Surrogate-model predictions

## P-421m barium tritelluride (001) covered by Pm-3m ZrRh3(100)
estimated r2SCAN+rVV10 results
remark: this method failed a lab check: work of separation
ideal work of separation (W_sep): 2.76 J/m²

## Pd(001) on IrO2(101) (rutile structure)
estimated r2SCAN+rVV10 results
remark: this method has passed no lab check, and failed one on pairs that react
separation work: 2.52 J/m²